Estimates from a network trained on simulations for materials that may not exist

Within ML-r2SCAN, H in Ni at 400 K is found to have a free energy of grain boundary segregation of -0.3 eV.
Ge in Pd at 900 K was studied in ML-r2SCAN, where its free energy of grain boundary segregation equals -0.6 eV.
Within ML-r2SCAN, Zn in Ni at 450 K is found to have a free energy of grain boundary segregation of -0.2 eV.
Within ML-r2SCAN, the Cu host with Sn solute at T = 450 K is found to have a free energy of grain boundary segregation of -0.6 eV.
the Al host with Ir solute at T = 400 K was studied in ML-r2SCAN, where its free energy of grain boundary segregation equals -0.6 eV.
Within ML-r2SCAN, the Cu host with F solute at T = 700 K is found to have a free energy of grain boundary segregation of -0.9 eV.
Sc in Au at 600 K was studied in ML-r2SCAN, where its free energy of grain boundary segregation equals -0.2 eV.
Ba in Cu at 700 K was studied in ML-r2SCAN, where its free energy of grain boundary segregation equals -2.3 eV.
the Cu host with Mg solute at T = 700 K was studied in ML-r2SCAN, where its free energy of grain boundary segregation equals -0.5 eV.
Within ML-r2SCAN, the Au host with Ti solute at T = 650 K is found to have a free energy of grain boundary segregation of -0.1 eV.
the Cu host with F solute at T = 550 K was studied in ML-r2SCAN, where its free energy of grain boundary segregation equals -1.0 eV.
Within ML-r2SCAN, As in Cu at 900 K is found to have a free energy of grain boundary segregation of -0.6 eV.
Within ML-r2SCAN, Sr in Cu at 400 K is found to have a free energy of grain boundary segregation of -2.0 eV.
the Ir host with Se solute at T = 500 K was studied in ML-r2SCAN, where its free energy of grain boundary segregation equals -1.4 eV.
Within ML-r2SCAN, P in Cu at 550 K is found to have a free energy of grain boundary segregation of -0.9 eV.
the Mo host with Cr solute at T = 600 K was studied in ML-r2SCAN, where its free energy of grain boundary segregation equals -0.4 eV.
Within ML-r2SCAN, Au in Al at 700 K is found to have a free energy of grain boundary segregation of -0.4 eV.
La in Co at 800 K was studied in ML-r2SCAN, where its free energy of grain boundary segregation equals -2.0 eV.
Within ML-r2SCAN, the Mo host with Ti solute at T = 600 K is found to have a free energy of grain boundary segregation of -0.1 eV.
Within ML-r2SCAN, the Cu host with Te solute at T = 500 K is found to have a free energy of grain boundary segregation of -1.0 eV.
Nb in Au at 900 K was studied in ML-r2SCAN, where its free energy of grain boundary segregation equals -0.2 eV.
the Pt host with Co solute at T = 600 K was studied in ML-r2SCAN, where its free energy of grain boundary segregation equals 0.0 eV.
Within ML-r2SCAN, the Ir host with Hg solute at T = 600 K is found to have a free energy of grain boundary segregation of -1.0 eV.
Within ML-r2SCAN, the Co host with Y solute at T = 600 K is found to have a free energy of grain boundary segregation of -1.5 eV.